# Machine-learning estimates for real and hypothetical materials

Al0.75Ga0.25P/Al0.5Ga0.5As0.0625P0.9375 on GaAs0.5P0.5(001) / ML-HSE06 + SOC (remark: this method failed a lab check) / Ec(Al0.5Ga0.5As0.0625P0.9375) - Ec(Al0.75Ga0.25P) 0.15 eV
K9LaP2N3 [#185] / ML-GW (G₀W₀@r2SCAN) / estimated band-gap energy 0.76 eV
CoGa3Al8Sb12 (110) [#215] / ML-r2SCAN+rVV10 / surface formation energy 0.80 J m⁻²
Na2CeMnO4 [#10] / ML-r2SCAN+U / hole effective mass 5.0 m_0
BaCa3HfTi3N8 (10-14) [#166] / ML-r2SCAN+rVV10 / ionization energy 3.03 eV
NbSb2(001) contact to tetragonal HfO2(100) / ML-r2SCAN+rVV10 with HSE06 band edges (remark: this method failed a lab check) / n-type Schottky barrier height 1.80 eV
CuSbAsTe [R-3m] / ML-r2SCAN+rVV10 / incompressibility 39.8 GPa
Sm(OH)2Cl [#62] / ML-r²SCAN / ε∞ 3.31
Fe2NbGe [#225] / ML-r²SCAN / intrinsic resistivity at 300 K 22.8 μΩ-cm
largely disordered La3Ta on top of a-Al2O3 / ML-r²SCAN (remark: a learned potential made the glass) / unrelaxed Wad 3.79 J m⁻²
HV4O10 [#150] / ML-r2SCAN, quasi-harmonic to first order / mean linear thermal expansion coefficient at 300 K from r2SCAN 9.8 ×10⁻⁶ K⁻¹
Ge2IrO6 [#36] / ML-r²SCAN / E_form -1.43 eV per atom